Neural-network predictions for materials that may not exist (not calculations):

According to ML-r²SCAN, La3YHf4O14 in C2/m has a static dielectric constant of 29.
According to ML-r²SCAN, LaW2SbO9 in C2/c has a static dielectric constant of 11.
According to ML-r2SCAN and r2SCAN+rVV10, CuAl2SiTe2 in Cmc2_1 has a static dielectric constant of 11.
At the ML-r2SCAN and HSE06 level, Nd6Ir6S7O14 in C2/m shows a static dielectric constant of 20.
At the ML-r²SCAN level, ZnNiGeO4 in Pnma shows a static dielectric constant of 10.
At the ML-r2SCAN and r2SCAN+rVV10 level, Zn3Sb2P4 in C2 shows a static dielectric constant of 16.
According to ML-r²SCAN, BeAs2 in C2/c has a static dielectric constant of 12.
At the ML-HSE level, LaBO3 in C2/c shows a static dielectric constant of 13.
According to ML-r²SCAN, BaV2O2F8 in P-1 has a static dielectric constant of 8.
According to ML-r2SCAN+U and HSE06, NiCrO(AsO4) in C2/c has a static dielectric constant of 9.
At the ML-r2SCAN and r2SCAN+rVV10 level, SrLaAgTe3 in Cmcm shows a static dielectric constant of 16.
At the ML-r²SCAN level, BaZrNb2O8 in P-3m1 shows a static dielectric constant of 15.